formula; space group; case; method; remark; result
lead metastannate; Pm-3m, No. 221; (221) slab; ML-DFT-r2SCAN; -; surface energy 0.88 J/m2
ClH4NaMnP2O7·3H2O; Cc, No. 9; (010) slab, from the bulk band edges; ML-r2SCAN+U; -; ionization energy 5.88 eV
SrCeN2; R-3m; (10-14) surface; ML-DFT-r2SCAN; -; ionization energy 3.01 eV
Rh2Ta; Cmcm, No. 63; -; ML-DFT-r2SCAN; -; shear modulus 86 GPa
Bi4CaO13Ti3; P6_3, No. 173; -; ML-DFT-r2SCAN; -; mean electron mass 2.10 m_e
AlIr5Mn6; I4/mmm, No. 139; -; ML-DFT-r2SCAN; -; energy of formation -0.52 eV/atom
β-Al0.75In0.5Ga0.75O3/β-Al1.25In0.5Ga0.25O3 heterojunction, (010) orientation, at the in-plane lattice constant of β-Al1.25Ga0.75O3; -; -; an ML model of a dielectric-dependent hybrid + SOC; this method failed a lab check; hole barrier from the first layer into the second 0.20 eV
Bi2Ho12Nb6S15Zr3; I4/mmm, No. 139; -; ML-DFT-r2SCAN; -; plasma frequency 3.19 eV
monolayer WS2 in contact with Ag(110); -; -; ML-r2SCAN+rVV10 with HSE06 band edges; this method failed a lab check; electron barrier 0.39 eV
Cu(001) bonded to cubic perovskite-type KTaO3(110); -; -; ML-r2SCAN+rVV10 with HSE06 band edges; -; electron barrier -0.38 eV
Na2MoS4; Pnma; (001) surface, from the bulk band edges; ML-r2SCAN+rVV10; -; ionization energy 5.94 eV
GaNaTe2; I-42d, No. 122; -; ML-DFT-r2SCAN; -; mean lattice thermal conductivity with one isotope of each element at 300 K by the Boltzmann equation in r2SCAN 0.74 W/(m K)
amorphous Si45La37Y18 oxynitride with 6% N; -; -; an ML model of a learned potential; -; density 4.61 g/cm³
film of orthorhombic SiSe2(110) on orthorhombic CdP2(100); -; -; ML-r2SCAN+rVV10 with HSE06 band edges; -; valence offset (film less substrate) -1.64 eV
a-Al31.4Ba10.8B2.7O41.3N13.8; -; -; ML-DFT-r2SCAN; a learned potential made the glass; static dielectric constant 10.5
WZn deposited on ZrO2; -; -; ML-DFT-r2SCAN; "a learned potential made the glass; this method failed a lab check"; effective work function 3.95 eV
SrCaY4Se2S6; P-1; -; ML-r2SCAN+rVV10; -; mean electron mass 0.54 m_e
monolayer MoS2 in contact with Ni(110); -; -; ML-r2SCAN+rVV10 with HSE06 band edges; this method failed a lab check; electron barrier 0.77 eV
Al0.8La0.2O1.5/GaN; -; -; ML-r2SCAN with hybrid band edges; "a learned potential made the glass; this method failed a lab check"; electron barrier 2.43 eV
cubic RuAl(100)/orthorhombic K2S3(010), fit 3; -; -; ML-r2SCAN+rVV10 with HSE06 band edges; this method failed a lab check; electron barrier 0.61 eV
Sr7ZnTa32O88; P312; -; ML-DFT-r2SCAN; -; estimated band gap 3.94 eV
amorphous niobium-silicon-tellurium (14 at.% Nb, 30 at.% Si and 56 at.% Te); -; -; ML-DFT-r2SCAN; a learned potential made the glass; static dielectric constant 13.3
nickel-zinc-cobalt metallic glass (62 at.% Ni, 34 at.% Zn and 4 at.% Co); -; -; ML-DFT-r2SCAN; a learned potential made the glass; formation energy -0.04 eV/atom
amorphous aluminum-germanium-sulfur (7 at.% Al, 9 at.% Ge and 84 at.% S); -; -; ML-r2SCAN+D3; a learned potential made the glass; formation energy -0.17 eV/atom